Compound, Functional, Remark, Ec − EF at the interface [eV]
RhPb2 on GaN(000-1), ML-r2SCAN with HSE06 band edges, this method failed a lab check, 2.2